Approximate values from a learned model for materials that may not exist.

amorphous Co77B20Ti3 | ML-r2SCAN (remark: a learned potential made the glass) | mass density: 8.2 g cm⁻³
amorphous Zn33Mg27Sn25In15 oxide | ML-r²SCAN+rVV10 (remark: a learned potential made the glass) | mass density: 5.6 g cm⁻³
amorphous Sb42Te29S29 | ML-r²SCAN+rVV10 (remark: a learned potential made the glass) | mass density: 5.1 g cm⁻³
HfO2-SrO-Al2O3 glass (21.1 mol% SrO and 5.3 mol% Al2O3, balance HfO2) | ML-r²SCAN+rVV10 (remark: a learned potential made the glass) | mass density: 7.8 g cm⁻³
Te31Si26Ge22Se21 glass | ML-r²SCAN+rVV10 (remark: a learned potential made the glass) | mass density: 4.3 g cm⁻³
amorphous Si70P19B11 oxide | ML-r²SCAN+rVV10 (remark: a learned potential made the glass) | mass density: 2.2 g cm⁻³
amorphous Si50Y26Ba24 oxynitride with 15% N | ML-r²SCAN+rVV10 (remark: a learned potential made the glass) | mass density: 4.2 g cm⁻³
MgO-doped ZrO2 glass (20 mol% MgO) | ML-r²SCAN+rVV10 (remark: a learned potential made the glass) | mass density: 5.2 g cm⁻³
Ti0.84B0.16O0.9N0.68 glass | ML-r²SCAN+rVV10 (remark: a learned potential made the glass) | mass density: 3.9 g cm⁻³
amorphous Ir57B30Co13 | ML-r2SCAN (remark: a learned potential made the glass) | mass density: 15.3 g cm⁻³
amorphous Si20In18As7Se55 | ML-r²SCAN+rVV10 (remark: a learned potential made the glass) | mass density: 4.3 g cm⁻³
SiO2-B2O3-TiO2 glass (14.9 mol% TiO2 and 14.3 mol% B2O3, balance SiO2) | ML-r²SCAN+rVV10 (remark: a learned potential made the glass) | mass density: 2.3 g cm⁻³
Sn0.64Te0.3Si0.06O2 glass | ML-r²SCAN+rVV10 (remark: a learned potential made the glass) | mass density: 5.9 g cm⁻³
W60N21P19 glass | ML-r2SCAN (remark: a learned potential made the glass) | mass density: 14.3 g cm⁻³
Hf0.67Ba0.29B0.04O0.08N1.07 glass | ML-r²SCAN+rVV10 (remark: a learned potential made the glass) | mass density: 8.2 g cm⁻³
TiO2-WO3-Ta2O5 glass (32.2 mol% WO3 and 11.1 mol% Ta2O5, balance TiO2) | ML-r²SCAN+rVV10 (remark: a learned potential made the glass) | mass density: 5.4 g cm⁻³